{"formula": "SnPt3O8", "sg": "Immm", "xc": "ML-r2SCANh", "E_form [eV atom⁻¹]": -0.9}
{"formula": "Pd2Au2Sn", "sg": "Imma", "xc": "ML-r²SCAN", "E_form [eV atom⁻¹]": -0.2}
{"formula": "Ca2MnPd4Ge3", "sg": "P-4m2", "xc": "ML-r²SCAN", "E_form [eV atom⁻¹]": -0.7}
{"formula": "C6H4N2O7Ta", "sg": "P2", "xc": "ML-r2SCAN+rVV10", "E_form [eV atom⁻¹]": -1.0}
{"formula": "Na3Sc3ZrS8", "sg": "R-3m", "xc": "ML-HSE", "E_form [eV atom⁻¹]": -1.9}
{"formula": "Ba6LiFe6I3O22", "sg": "C2/c", "xc": "ML-r2SCAN+U", "E_form [eV atom⁻¹]": -1.9}
{"formula": "K2HfZn7H20", "sg": "P6_3/mmc", "xc": "ML-HSE", "E_form [eV atom⁻¹]": -0.1}
{"formula": "Ga3Ge2As2", "sg": "Cm", "xc": "ML-r²SCAN", "E_form [eV atom⁻¹]": -0.2}